Surrogate-model predictions

Calculations on Pm-3m TiRe(111) on Pnma Ni2Si(101) with surrogate r²SCAN+rVV10 yield a work of separation of 5.16 J/m².